# Values estimated by a neural network (not calculations)

1. K3Hf4Zr2N9 (space group R3, rhombohedral): ML-r²SCAN (remark: without LO-TO splitting) highest-frequency Γ mode without LO–TO splitting 722 1/cm
2. Mg2Er on β-Ga2O3(100): ML-r2SCAN with HSE06 band edges (remark: this method failed a lab check; 4f levels left out) n-type barrier height 0.00 eV
3. Hg0.6875Zn0.3125S/Al0.625Ga0.375As0.25Sb0.75 on Ge(110): ML-HSE06 + spin-orbit coupling (remark: this method failed a lab check) valence-band edge of Hg0.6875Zn0.3125S above that of Al0.625Ga0.375As0.25Sb0.75 -1.35 eV
4. GaN channel with an a-Ho0.7Mg0.3O1.35 dielectric: ML-r2SCAN with hybrid band edges (remark: a learned potential made the glass; this method failed a lab check; 4f levels left out) conduction-band edge of Ho0.7Mg0.3O1.35 above that of GaN 1.25 eV
5. LiRh3Zn4 (space group I4/mmm): ML-r²SCAN plasma energy 5.36 eV
6. Nb3Ir/Ge(111): ML-r²SCAN interface energy 0.75 J m⁻²
7. BaMgBeHg3As8 (space group P3m1, trigonal): ML-r²SCAN K_0 42.6 GPa
8. CdTe/GaAs0.5Sb0.5 heterostructure, (001) orientation, at the in-plane lattice constant of In0.375Ga0.625As: ML-HSE06 + spin-orbit coupling (remark: this method failed a lab check) valence-band edge of CdTe above that of GaAs0.5Sb0.5 -0.08 eV
9. melt-quenched amorphous Sn22.1In9.3Al4.3O64.4: ML-r2SCAN+rVV10 (remark: a learned potential made the glass) density 6.38 g/cm3
10. LiFeIr3Al (space group P-6, hexagonal), point defect V_Fe^0, Fe-rich conditions: ML-r²SCAN E_f 2.35 eV
11. VGa2 (space group P6422), (11-21) surface: an ML model of the study of adsorption in HSE06 (starting from r2SCAN's structures) E_ads(F) from HSE06 -1.20 eV
12. BaMg2Sc2Te4S2 (space group C2/c, monoclinic): ML-r2SCAN and r2SCAN+rVV10 static dielectric constant 17.0